Task: estimate the ML-r²SCAN result for a-HfSiO4 covered by IrRu, with 7 interfacial O atoms per nm² (remark: a learned potential made the glass).
Answer: unrelaxed W_sep 0.94 J m⁻²

Task: estimate the ML-r²SCAN result for a-HfO2 covered by BeTa, with 4.5 interfacial O atoms per nm² (remark: a learned potential made the glass).
Answer: unrelaxed W_sep 3.35 J m⁻²

Q: What does ML-r²SCAN give for a-Al2O3 covered by Tc3Pt (remark: a learned potential made the glass)?
A: The unrelaxed W_sep is 1.87 J m⁻².

Q: What does ML-r²SCAN give for a-HfO2 covered by crystalline TiZrC2 (remark: a learned potential made the glass)?
A: The unrelaxed W_sep is 1.78 J m⁻².